# Values estimated by a neural network for known or invented materials

Calculations on the (001) surface of Ca2WO4 (C2/c) (from the bulk band edges) with ML-HSE yield a valence band maximum below the vacuum level of 2.88 eV.
Calculations on a Pnnm InS(010)/F-43m GaP(110) stack with ML-r2SCAN+rVV10 with HSE06 band edges yield a valence band offset (InS relative to GaP) of -0.33 eV.